TaPd3 in contact with H-terminated diamond (111); ML-DFT-r2SCAN; interfacial energy γ: 0.66 J/m2
a-Ta–Ti–Te–O (24.3 at.% Ta, 2.6 at.% Ti, 2.3 at.% Te and 70.7 at.% O); ML-DFT-r2SCAN (remark: a learned potential made the glass); zero-frequency dielectric constant: 19.9
Pb(111) on KBr(110) (rock salt structure); ML-r²SCAN+rVV10 (remark: this method failed a lab check); interfacial work of separation: 0.26 J/m2
monoclinic NiCu3Si4(0 1 1) (Pm, No. 6); ML-RPBE; energy of carbon adsorption with the revised Perdew–Burke–Ernzerhof (RPBE) functional: 3.13 eV
monoclinic Co(H2AsO4)2·2H2O (P21/c, No. 14); ML-DFT-HSE06; clamped-ion dielectric permittivity ε(∞): 2.65
stack of two Nb3SeCl7 monolayers; ML-r²SCAN+rVV10 (remark: this method failed a lab check); work of adhesion: 0.240 J/m2
a-MgTe4; ML-r²SCAN+rVV10 (remark: a learned potential made the glass); formation energy: -0.20 eV atom⁻¹
amorphous As16Ga12Si14Se28Te30; an ML model of a learned potential; mass density: 4.40 g/cm^3
monoclinic AgMgNi2O8 (C2/m, No. 12); ML-DFT-HSE06; estimated bandgap: 1.05 eV
trigonal BaGeIrO6 (P312, No. 149), T = 300 K; ML-DFT-r2SCAN; isotopically pure lattice thermal conductivity: 5.5 W/m·K
trigonal PtHfTiO6 (P312, No. 149); ML-r²SCAN+U; hole mass: 2.65 m_e
ZrPtCu4 (F-43m); ML-r²SCAN, quasi-harmonic to first order; α_V/3 at 300 K (r2SCAN): 11.3 ppm/K
Cs2ReI6 (Fm-3m); ML-DFT-HSE06; clamped-ion dielectric permittivity ε(∞): 4.21
Zr5Ge3 on Si(110); ML-DFT-r2SCAN; interfacial energy γ: 0.47 J/m2
tetragonal HoCoC (P42/mmc, No. 131); ML-DFT-r2SCAN; B_0: 138 GPa
orthorhombic TiHf5N3 (Aem2, No. 39); ML-DFT-r2SCAN; ω_p: 3.33 eV